Surrogate-model predictions

{"formula": "diamond (carbon)", "case": "Sn_C–Br_C center", "xc": "ML-estimated HSE06", "pairing energy (positive if bound) for (Br_C–Sn_C)⁻¹ formed from Br_C⁻¹ + Sn_C⁰ [eV]": 1.06}
{"formula": "bixbyite yttrium(III) oxide", "case": "Zr_Y–Sr_Y center", "xc": "estimated HSE06", "pairing energy (positive if bound) for (Sr_Y–Zr_Y)⁰ formed from Sr_Y⁻¹ + Zr_Y⁺¹ [eV]": 0.39}
{"formula": "hexagonal gallium(III) nitride", "case": "v_Ga–Nb_Ga center", "xc": "ML-estimated HSE06", "pairing energy (positive if bound) for (Nb_Ga–v_Ga)⁺¹ formed from Nb_Ga⁺² + v_Ga⁻¹ [eV]": 1.98}
{"formula": "c-indium sesquioxide", "case": "Na_i–Mo_In center", "xc": "surrogate HSE06", "pairing energy (positive if bound) for Fermi level in the middle of the gap [eV]": -0.97}